Task: estimate the ML-DFT (r2SCAN) result for Sc6C2O3N in C2/m.
Answer: rms Fermi velocity 7.08 ×10⁵ m/s

Task: estimate the ML-DFT (r2SCAN) result for La3YAl8Zn6Ni2 in P4/mbm, tetragonal.
Answer: resistivity times mean free path 20.0 ×10⁻¹⁶ Ω m²

Task: estimate the ML-DFT (r2SCAN) result for the Mg-Au-Zn-Ag compound MgAu2Zn2Ag2 in C2/m, monoclinic.
Answer: reflectance (450 nm) 68.5 %

Task: estimate the ML-r2SCAN+rVV10 result for SrAg2HfS4 (strontium silver hafnium sulfide) in I222, orthorhombic.
Answer: estimated least direct gap slope with log volume 3.93 eV